Neural-network predictions for materials that may not exist (not simulated directly):

[ML-r2SCAN with hybrid band edges] amorphous B0.8P0.2O1.7 on GaN (remark: a learned potential made the glass; this method failed a lab check): electron barrier = 4.79 eV
[ML-r2SCAN with hybrid band edges] a-Ca2Y2O5/4H-SiC insulator-semiconductor interface (remark: a learned potential made the glass; this method failed a lab check): electron barrier = -0.36 eV
[ML-r2SCAN with hybrid band edges] a-LaO/InGaSb2 insulator-semiconductor interface (remark: a learned potential made the glass; this method failed a lab check): electron barrier = 2.19 eV
[ML-r2SCAN with hybrid band edges] a-B0.9Ca0.1O1.45/GaN insulator-semiconductor interface (remark: a learned potential made the glass; this method failed a lab check): electron barrier = 4.29 eV
[ML-r2SCAN with hybrid band edges] amorphous Ti0.8Ta0.2O2.1 on 4H-SiC (remark: a learned potential made the glass; this method failed a lab check): electron barrier = -0.26 eV
[ML-r2SCAN with hybrid band edges] amorphous In0.5Y0.5O1.29N0.14 on InP (remark: a learned potential made the glass; this method failed a lab check): electron barrier = 0.50 eV
[ML-r2SCAN with hybrid band edges] a-Dy0.9Al0.1O1.09N0.27/4H-SiC insulator-semiconductor interface (remark: a learned potential made the glass; this method failed a lab check; 4f levels left out): electron barrier = -0.10 eV
[ML-r2SCAN with hybrid band edges] amorphous Ti0.6Ba0.4O1.6 on GaN (remark: a learned potential made the glass; this method failed a lab check): electron barrier = 1.62 eV